Surrogate-model predictions

## diamond, S in interstitial configuration [-2]
surrogate r2SCAN results
kinetic barrier to long-range diffusion: 3.66 eV

## Y3Al5O12, interstitial C with charge +4, garnet
estimated HSE06 results
activation energy for migration: 1.67 eV

## bulk 2H-MoS2, mobile interstitial Ag in charge state +2
ML-predicted HSE06 results
energy barrier for diffusion (excluding formation): 0.62 eV

## HfZrO4 (Pc), Cr migration by the interstitial mechanism, ordered ferroelectric, charge +3
ML-estimated r2SCAN results
migration enthalpy: 2.6 eV

## Si (Fd-3m), C hopping via vacancies, diamond-cubic, on Si's site, paired with a vacancy of Si, charge 0
estimated r2SCAN results
diffusion barrier: 2.71 eV

## ZrO2 (P42/nmc), Pd_int(+2), tetragonal
ML-predicted r2SCAN results
migration enthalpy: 2.19 eV

## SiGe, P atom at an interstitial site in charge state +3, ordered zinc-blende
ML-r2SCAN results
migration energy: 1.35 eV

## Ga2O3, diffusing Bi interstitials in the +3 charge state, β-phase
surrogate HSE06 results
activation energy for migration: 1.31 eV

## AlAs, S(i) in charge state +2, zinc-blende
surrogate r2SCAN results
migration energy: 1.19 eV

## TiSi2, vacancy-assisted B on Ti sites (with V_Ti), C54
estimated r2SCAN results
hopping barrier for long-range diffusion: 3.18 eV

## TaC (Fm-3m), vacancy-assisted Ca on Ta sites (with V_Ta), rock-salt
ML-predicted r2SCAN results
migration barrier: 4.68 eV

## BeO (P63mc), mobile interstitial Mo in charge state +4, wurtzite
ML-r2SCAN results
diffusion barrier: 2.79 eV